Output of a DFT surrogate for possibly hypothetical materials.

With ML-DFT (r2SCAN), we obtain for AlPt₂Ca₃ (#227) a bulk modulus −V(∂P/∂V) of 66 GPa.
With ML-DFT (r2SCAN), we obtain for Na7Au9S8 (C2) a bulk modulus −V(∂P/∂V) of 27 GPa.
Calculations on ZnPtCu (#74) with ML-DFT (r2SCAN) yield a bulk modulus −V(∂P/∂V) of 176 GPa.
Calculations on RhNi₆Mn₂ (#12) with ML-DFT (r2SCAN) yield a bulk modulus −V(∂P/∂V) of 191 GPa.
With ML-DFT (r2SCAN), we obtain for Sc2MoZn3 (R-3m) a bulk modulus −V(∂P/∂V) of 111 GPa.
Calculations on ScPdLaSe₃ (#25) with ML-DFT (r2SCAN) yield a bulk modulus −V(∂P/∂V) of 75 GPa.
Calculations on Mg2Sc2Pt2O (I4/mmm) with ML-DFT (r2SCAN) yield a bulk modulus −V(∂P/∂V) of 120 GPa.
Calculations on BaAg2BSe4 (I-42m) with ML-DFT (r2SCAN) yield a bulk modulus −V(∂P/∂V) of 54 GPa.
Calculations on Fe₃Al₄CaSi₅ (#99) with ML-DFT (r2SCAN) yield a bulk modulus −V(∂P/∂V) of 123 GPa.
Calculations on Y3Ni7Sn2 (R-3m) with ML-DFT (r2SCAN) yield a bulk modulus −V(∂P/∂V) of 125 GPa.
Calculations on Pt₁₀Cr₂Zn₉Ba₆ (#65) with ML-DFT (r2SCAN) yield a bulk modulus −V(∂P/∂V) of 78 GPa.
With ML-DFT (r2SCAN), we obtain for Pt₅NiZn₆Y₄ (#99) a bulk modulus −V(∂P/∂V) of 120 GPa.